Surrogate-model predictions

A complex of Li substituting for Si and P on the Si site in alpha-quartz SiO2 (space group P3221) was studied in ML-predicted HSE06 (remark: shallow levels aren't counted), where its thermodynamic charge transition level (-1/-2) from the valence band equals 3.51 eV.
Ge on B's site next to Ta on B's site in c-BAs was studied in estimated HSE06 (remark: shallow levels aren't counted), where its transition level below conduction band (+1/0) equals 0 eV.
A nearest-neighbor pair of an extra, interstitial Be atom and Sr substituting for Al in wurtzite AlN was studied in ML-estimated HSE06, where its fixed-charge binding energy for Sr_Al(0) + Be_i(+2) → Sr_Al–Be_i(+2) equals 1.02 eV.
The Y_Al substitutional defect as a nearest neighbour of substitutional Li on the Al site in theta-Al2O3 (space group C2/m) was studied in ML-predicted HSE06, where its fixed-charge binding energy (q = 0) equals 0.53 eV.
A single Be atom replacing Si adjacent to Ge at a site normally held by Si in 3C-SiC was studied in estimated HSE06, where its energy gain upon Be_Si(-2) + Ge_Si(0) → Be_Si–Ge_Si(-2) equals -0.1 eV.
C on Zr's site next to interstitial O in monoclinic ZrO2 (space group P21/c) was studied in surrogate HSE06 (remark: shallow levels aren't counted), where its -2/-4 level relative to the VBM equals 4.58 eV.
Within ML-predicted HSE06, P on the As sublattice with Br occupying one As site as its nearest neighbour in zinc-blende GaAs (space group F-43m) is found to have a pair binding energy at total charge +2 of 0.02 eV.
The +1 state of interstitial Bi atoms in GaP (zinc-blende) was studied in ML-predicted r2SCAN, where its activation energy for migration equals 1.11 eV.